{"compound": "GeNi", "space_group": "P6_3/mmc", "system": "(10-10) facet", "method": "ML-RPBE", "adsorption energy of Cl by RPBE [eV]": -0.67}
{"compound": "ordered MnFe2Ge0.5Si0.5", "space_group": "R-3m", "system": "(11-20) facet", "method": "ML-RPBE", "adsorption energy of H by RPBE [eV]": -0.75}
{"compound": "CoN3Th2", "space_group": "Immm", "system": "(100) facet", "method": "ML-RPBE", "adsorption energy of N by RPBE [eV]": 0.16}
{"compound": "CoIn2", "space_group": "Fddd", "system": "(111) surface", "method": "an ML model of the study of adsorption in HSE06+D4 (starting from r²SCAN's structures)", "adsorption energy of H by HSE06+D4 [eV]": -0.41}
{"compound": "Ga8Ir3Lu3", "space_group": "Immm", "system": "(101) facet", "method": "ML-RPBE", "adsorption energy of N by RPBE [eV]": -0.42}
{"compound": "Ba2S3SeTi", "space_group": "Immm", "system": "(100) facet", "method": "an ML model of the study of adsorption in HSE06+D4 (starting from r²SCAN's structures)", "adsorption energy of H2O by HSE06+D4 [eV]": -0.67}
{"compound": "Ba3Mn2O9Re", "space_group": "R-3m", "system": "(0001) facet", "method": "ML-RPBE", "adsorption energy of H by RPBE [eV]": -0.29}
{"compound": "Ca2O6RuZr", "space_group": "P2_1/c", "system": "(100) facet", "method": "ML-r2SCAN", "adsorption energy of N by r2SCAN [eV]": 1.27}
{"compound": "C2Nb2Sc", "space_group": "C2/c", "system": "(110) facet", "method": "ML-RPBE", "adsorption energy of S by RPBE [eV]": -3.28}
{"compound": "Ga2HfN3", "space_group": "P-3m1", "system": "(11-21) facet", "method": "an ML model of the study of adsorption in HSE06+D4 (starting from r²SCAN's structures)", "adsorption energy of H by HSE06+D4 [eV]": -0.84}
{"compound": "Ba2NZn", "space_group": "P-1", "system": "(001) facet", "method": "an ML model of the study of adsorption in HSE06 (starting from r²SCAN's structures)", "adsorption energy of H2O by HSE06 [eV]": -0.69}
{"compound": "AlV9S18", "space_group": "P-3m1", "system": "(01-13) surface", "method": "ML-RPBE", "adsorption energy of O by RPBE [eV]": 0.38}